| Formula | Space group | System | Functional | Remark | Transition level above valence band (+1/0) [eV] |
|---|---|---|---|---|---|
| HfNiSn | F-43m, cubic | H interstitial | ML-HSE06 | further charges may be stable | 0.4 |